Q: What does ML-r²SCAN give for Mn4AsP3 (Pmm2, No. 25)?
A: The B_0 is 77 GPa.